Learned estimates of DFT results (not simulated directly).

With ML-HSE06+SOC, we obtain for In0.0625Ga0.9375As/AlP, coherently strained to (001)-oriented GaAs (remark: this method failed a lab check) a valence-band edge of In0.0625Ga0.9375As above that of AlP of 0.95 eV.
Calculations on In0.5625Al0.4375P/In0.25Al0.25Ga0.5As, coherently strained to (001)-oriented AlAs0.875P0.125 with ML-HSE06+SOC (remark: this method failed a lab check) yield a valence-band edge of In0.5625Al0.4375P above that of In0.25Al0.25Ga0.5As of -0.67 eV.
With ML-HSE06+SOC, we obtain for AlP/Al0.0625Ga0.9375P, coherently strained to (001)-oriented GaAs0.5625P0.4375 (remark: this method failed a lab check) a valence-band edge of AlP above that of Al0.0625Ga0.9375P of -0.59 eV.
Calculations on Si0.375Ge0.625/Si0.5Ge0.5, coherently strained to (001)-oriented Si0.75Ge0.25 with ML-HSE06+SOC (remark: this method failed a lab check) yield a valence-band edge of Si0.375Ge0.625 above that of Si0.5Ge0.5 of 0.14 eV.
Calculations on In0.875Al0.125P0.25Sb0.75/MgSe0.25Te0.75 on In0.5Ga0.5Sb(001) with ML-HSE06+SOC (remark: this method failed a lab check) yield a valence-band edge of In0.875Al0.125P0.25Sb0.75 above that of MgSe0.25Te0.75 of 1.35 eV.
With ML-HSE06+SOC, we obtain for Ge0.9375Sn0.0625/Si0.5Ge0.5, coherently strained to (001)-oriented Ge (remark: this method failed a lab check) a valence-band edge of Ge0.9375Sn0.0625 above that of Si0.5Ge0.5 of 0.43 eV.
With ML-HSE06+SOC, we obtain for AlAs0.875P0.125/Si0.59375Ge0.3125Sn0.09375, coherently strained to (001)-oriented Si0.1875Ge0.8125 (remark: this method failed a lab check) a valence-band edge of AlAs0.875P0.125 above that of Si0.59375Ge0.3125Sn0.09375 of -0.85 eV.
Calculations on Al0.5625Ga0.4375N/In0.0625Ga0.9375N, coherently strained to (0001)-oriented GaN with ML-HSE06+SOC (remark: this method failed a lab check) yield a valence-band edge of Al0.5625Ga0.4375N above that of In0.0625Ga0.9375N of -0.43 eV.